{"formula": "InAsTe", "sg": "Pnma", "case": "(210) surface", "xc": "ML-DFT-r2SCAN", "specific surface energy [J m⁻²]": 0.3}
{"formula": "Ba3SrZn4F16(010) surface", "sg": "Cm, monoclinic", "xc": "ML-DFT-r2SCAN", "specific surface energy [J m⁻²]": 0.5}
{"formula": "CaRuGe3(010) surface", "sg": "Cmmm, orthorhombic", "xc": "ML-DFT-r2SCAN", "specific surface energy [J m⁻²]": 1.0}
{"formula": "LaSeCl(201) surface", "sg": "P4/nmm, tetragonal", "xc": "ML-DFT-r2SCAN", "specific surface energy [J m⁻²]": 0.5}
{"formula": "NbAl(100) surface", "sg": "P4/mmm, tetragonal", "xc": "ML-DFT-r2SCAN", "specific surface energy [J m⁻²]": 2.2}
{"formula": "Sr3TaO6", "sg": "C2/m", "case": "(001) surface", "xc": "ML-DFT-r2SCAN", "specific surface energy [J m⁻²]": 0.7}
{"formula": "MoSiAl(114) surface", "sg": "I41md, tetragonal", "xc": "ML-DFT-r2SCAN", "specific surface energy [J m⁻²]": 2.1}
{"formula": "KNa3Sc4Sn8O24(-111) surface", "sg": "P-1, triclinic", "xc": "ML-DFT-r2SCAN", "specific surface energy [J m⁻²]": 0.9}